Calculated results with some random noise added

- baddeleyite-type HfO₂, complex of an interstitial lithium atom and aluminum on the hafnium site: approximate HSE (0/+1) defect level above the top of the valence band 0.22 eV